Properties predicted by machine learning for possibly hypothetical materials:

formula & space group & method & result \\
\hline
rhombohedral Sr$_{3}$ZrF$_{10}$ & R$\bar{3}$m, No. 166 & ML-DFT-r2SCAN & electron Frohlich coupling 15.2 \\
triclinic C$_{26}$H$_{26}$Mg$_{2}$Y$_{4}$O$_{10}$ & P$\bar{1}$, No. 2 & ML-r²SCAN+rVV10 & distance to the next conduction band 0.17 eV \\
tetragonal Zr$_{3}$Ga$_{2}$Zn & P4/mmm, No. 123 & ML-DFT-r2SCAN & elastic constant (C33) 157 GPa \\
monoclinic Er$_{8}$Ga$_{15}$Re$_{12}$Si$_{5}$ & P2$_{1}$, No. 4 & ML-DFT-r2SCAN & resistivity times mean free path along worst axis 68 ×10⁻¹⁶ Ω m² \\
cubic Y$_{3}$Ge$_{7}$ & Im$\bar{3}$m, No. 229 & ML-DFT-r2SCAN & daylight through a 10 nm film 17.2 % \\
tetragonal In$_{2}$GaAlN$_{4}$ & I$\bar{4}$, No. 82 & ML-DFT-r2SCAN & cohesive energy 4.37 eV/atom \\
monoclinic Ba$_{9}$Hf$_{14}$Fe$_{12}$Si$_{8}$ & C2/m, No. 12 & ML-DFT-r2SCAN & states at the Fermi level 0.493 per eV per atom \\
trigonal ScZrAsS & P$\bar{3}$m1, No. 164 & ML-DFT-r2SCAN & reflectance (633 nm) 49.6 % \\